Machine-learned estimates follow: all values approximate what the named method would give, and none is a calculation or measurement. Some random noise has been added.

The table lists the estimated r2SCAN interface segregation energy for substitutional Mg at the interface that Si(111) forms with Er5Si3 (remark: an idealized interface) as -2.87 eV.
Q: What is the estimated r2SCAN interfacial dopant segregation energy for H at an interstitial site at the Si(110) face beneath a layer of Ti3Rh5 (relaxed from COD 1523696) (remark: an idealized interface)? A: -1.5 eV.
For Be at a site normally held by Si sitting between the Re film and the Si(111) surface (remark: an idealized interface), the interface segregation energy (lowest-energy interface site minus semiconductor bulk site) at the estimated r2SCAN level of theory is -2.1 eV.
Based on estimated r2SCAN, the segregation energy per atom (most stable interface position minus a position inside the semiconductor) for C on a host lattice site at the plane of contact between ZrW2 and Si(001) (remark: an idealized interface) is estimated at about -0.7 eV.
For a substitutional Te atom at the interface between Nb5Si3 (relaxed from COD 1528784) and Ge(111) (remark: an idealized interface), the segregation energy (dopant energy at the best interface site minus that inside the semiconductor) expected from estimated r2SCAN is -2.8 eV.
With the estimated r2SCAN functional, the interfacial dopant segregation energy for a single Ti interstitial at the interface of IrSi (MnP type) on Si(110) (remark: an idealized interface) works out to about -1.92 eV.
